Estimates for ideal, clean interfaces

HoRh(110) on top of Si(111)
functional: ML-r²SCAN+rVV10
remark: this method failed a lab check: work of separation
work per unit area to separate the interface into two free surfaces: 3.1 J/m2

F-43m ScPtSb(110) on R-3c LaAlO3(10-14)
functional: ML-r²SCAN+rVV10
work per unit area to separate the interface into two free surfaces: 1.26 J/m2